Estimates for ideal, clean interfaces

We ran ML-estimated r2SCAN+rVV10 on the interface between Rh(001) and LiGaO₂(100) (remark: this method failed a lab check: a work of adhesion's change between two substrates) and found that its work of separation is 2.36 J/m².
We ran ML-estimated r2SCAN+rVV10 on a film of ThS₂(001) (Pnma) on PtS₂(0001) (P3̄m1) and found that its work of separation is 0.45 J/m².
We ran ML-estimated r2SCAN+rVV10 on Fdd2 Y3Ge5(001) on Fm-3m Ni(110) and found that its work of separation is 3.31 J/m².
When a film of AgInS₂(101) (I4̄2d) on TiO₂(110) (P4₂/mnm) is calculated with ML-estimated r2SCAN+rVV10, the work of separation is 0.72 J/m².
When a film of Ir(111) (Fm3̄m) on NdS(100) (Fm3̄m) is calculated with ML-estimated r2SCAN+rVV10, the work of separation is 2.76 J/m².
We ran ML-estimated r2SCAN+rVV10 on a film of Bi₂O₂Se(101) (I4/mmm) on MgBr₂(0001) (P3̄m1) and found that its work of separation is 0.25 J/m².
We ran ML-estimated r2SCAN+rVV10 on a film of SnS₂(0001) (P3̄m1) on Ba₂PbO₄(001) (I4/mmm) and found that its work of separation is 0.42 J/m².
When a film of SrSn(010) (Cmcm) on NbPd₃(112) (I4/mmm) is calculated with ML-estimated r2SCAN+rVV10, the work of separation is 1.76 J/m².
When P6/mmm YSi2(10-10) on P42/mnm SnO2(110) is calculated with ML-estimated r2SCAN+rVV10 (remark: this method failed a lab check: work of separation), the work of separation is 1.35 J/m².
We ran ML-estimated r2SCAN+rVV10 on a film of FeAl₃Si₂(110) (Pbcn) on TiRe(110) (Pm3̄m) and found that its work of separation is 4.33 J/m².
When a film of AuSn(101̄0) (P6₃/mmc) on CrN(100) (Fm3̄m) is calculated with ML-estimated r2SCAN+rVV10 (remark: this method failed a lab check: work of separation), the work of separation is 1.07 J/m².
We ran ML-estimated r2SCAN+rVV10 on a film of Zn(101̄0) (P6₃/mmc) on TmIn₃(100) (Pm3̄m) and found that its work of separation is 1.65 J/m².
When a film of NdPt₂(110) (Fd3̄m) on Sr₂Ru₃O₁₀(101̄) (C2/m) is calculated with ML-estimated r2SCAN+rVV10, the work of separation is 4.01 J/m².
We ran ML-estimated r2SCAN+rVV10 on a film of ThRh₃(100) (Pm3̄m) on Pd(111) (Fm3̄m) and found that its work of separation is 3.79 J/m².
When a film of TiN(100) (Fm3̄m) on FeNi₃(110) (Pm3̄m) is calculated with ML-estimated r2SCAN+rVV10, the work of separation is 2.57 J/m².
When C2/m TaAs2(20-1) on Ccce AuSn4(010) is calculated with ML-estimated r2SCAN+rVV10, the work of separation is 0.99 J/m².
We ran ML-estimated r2SCAN+rVV10 on a film of Hf₂Si(211) (I4/mcm) on SrF₂(111) (Fm3̄m) (remark: this method failed a lab check: work of separation) and found that its work of separation is 0.96 J/m².
When a film of Ni₃N(101̄1) (P6₃22) on Ti₃Al(101̄0) (P6₃/mmc) is calculated with ML-estimated r2SCAN+rVV10, the work of separation is 5.17 J/m².
We ran ML-estimated r2SCAN+rVV10 on a film of Co(0001) (P6₃/mmc) on AuSn(101̄1) (P6₃/mmc) and found that its work of separation is 2.84 J/m².
We ran ML-estimated r2SCAN+rVV10 on a film of NbAs₂(201̄) (C2/m) on Mo₃Al₂C(100) (P4₁32) and found that its work of separation is 2.8 J/m².
We ran ML-estimated r2SCAN+rVV10 on a film of PtSb(101̄0) (P6₃/mmc) on Sr(0001) (P6₃/mmc) and found that its work of separation is 1.91 J/m².
We ran ML-estimated r2SCAN+rVV10 on a film of PrPt₂(100) (Fd3̄m) on Al(110) (Fm3̄m) and found that its work of separation is 3.41 J/m².
We ran ML-estimated r2SCAN+rVV10 on a film of RuB₂(001) (Pmmn) on PtSe₂(0001) (P3̄m1) and found that its work of separation is 1.4 J/m².
When a film of YNi₂(110) (Fd3̄m) on LuMg(110) (Pm3̄m) is calculated with ML-estimated r2SCAN+rVV10, the work of separation is 3.21 J/m².
We ran ML-estimated r2SCAN+rVV10 on a film of MoSi₂(101) (I4/mmm) on Ta(111) (Im3̄m) and found that its work of separation is 5.15 J/m².
When a film of Ta₂C(011̄1) (P3̄m1) on MgO₂H₂(0001) (P3̄m1) is calculated with ML-estimated r2SCAN+rVV10 (remark: this method failed a lab check: work of separation), the work of separation is 0.79 J/m².
We ran ML-estimated r2SCAN+rVV10 on a film of YbIn(111) (Pm3̄m) on HfTe₂(0001) (P3̄m1) and found that its work of separation is 1.02 J/m².
We ran ML-estimated r2SCAN+rVV10 on the interface between Zr(0001) and C54-structured TiSi₂(010) (remark: this method has passed no lab check, and failed one on pairs that react) and found that its work of separation is 3.74 J/m².
We ran ML-estimated r2SCAN+rVV10 on a film of Ti₃AlN(110) (Pm3̄m) on LiAlSi(110) (F4̄3m) (remark: this method failed a lab check: work of separation) and found that its work of separation is 2.87 J/m².
When a film of Nb₂AlC(0001) (P6₃/mmc) on PrPt₂(100) (Fd3̄m) is calculated with ML-estimated r2SCAN+rVV10, the work of separation is 3.95 J/m².
We ran ML-estimated r2SCAN+rVV10 on a film of Nb₃Pt(110) (Pm3̄n) on CuInTe₂(110) (I4̄2d) (remark: this method failed a lab check: work of separation) and found that its work of separation is 2.62 J/m².
When a film of YGe₃(010) (Cmcm) on CaZn₂As₂(101̄1) (P3̄m1) is calculated with ML-estimated r2SCAN+rVV10 (remark: this method failed a lab check: work of separation), the work of separation is 1.44 J/m².